the In0.1875Al0.125Ga0.6875As0.75P0.25/InxAl1−xAs (x = 0.4375) interface grown on InAs(001) was studied in ML-HSE06 + spin-orbit coupling (remark: this method failed a lab check), where its hole barrier from the first layer into the second equals 0.30 eV.

Within ML-HSE06 + spin-orbit coupling, In0.1875Ga0.8125As0.6875Sb0.3125/In0.5625Ga0.4375As0.8125P0.1875 on Al0.1875Ga0.8125As(001) (remark: this method failed a lab check) is found to have a hole barrier from the first layer into the second of 0.45 eV.

Al0.4375Ga0.5625Sb/Hg0.3125Mg0.6875Se0.5Te0.5 on GaSb(110) was studied in ML-HSE06 + spin-orbit coupling (remark: this method failed a lab check), where its hole barrier from the first layer into the second equals 1.11 eV.

Within ML-HSE06 + spin-orbit coupling, the ZnxCd1−xTe (x = 0.9375)/AlAs1−xSbx (x = 0.375) interface grown on InP0.6875Sb0.3125(001) (remark: this method failed a lab check) is found to have a hole barrier from the first layer into the second of -0.13 eV.